lanthanum sesquiselenide in C2/m, selenium vacancy (V_Se) by ML-DD-RSH-CAM (remark: further charges may be stable) -> (+1/0) defect level above the top of the valence band 2.42 eV
Sr6Rh2Ag (0001) surface in P-31m by ML-r2SCAN+rVV10 -> vacuum work function 2.72 eV
P63mc PbI2(0001) [4H polytype] on Fm-3m HfO2(111) by ML-r2SCAN+rVV10 with HSE06 band edges -> valence band offset of PbI2 with respect to HfO2 1.21 eV
amorphous Ge18Si13Sb11S58 by ML-r2SCAN+D3 (remark: a learned potential made the glass) -> estimated band gap excluding tail states 2.06 eV
Sr6IrGa (001) surface in Amm2 by ML-r2SCAN -> E_surf 0.32 J m-2
Rb2PtO2 in I4/mmm by ML-r2SCAN -> electron effective mass m* 20.2 m_0
strontium disilicide in R-3m by ML-r2SCAN -> direction-averaged coefficient of linear thermal expansion (CLTE) at 300 K 9.9 10⁻⁶/K
Zr12B88 glass (at.%) by ML-r2SCAN (remark: a learned potential made the glass) -> mass density ρm 5.16 g/cm^3
Fm-3m Ag(110)/Fm-3m TiN(100) junction by ML-r2SCAN+rVV10 (remark: this method failed a lab check) -> work per unit area to separate the interface into two free surfaces 1.31 J m-2
hafnium in P63/mmc, In at infinite dilution by ML-r2SCAN -> E_sol relative to the pure solute element -0.57 eV
AlOAt (010) surface in Pmn21 by ML-r2SCAN -> ionisation energy 5.38 eV
V3Rh on β-Ga2O3(001) by ML-r2SCAN -> γ_int 0.24 J m-2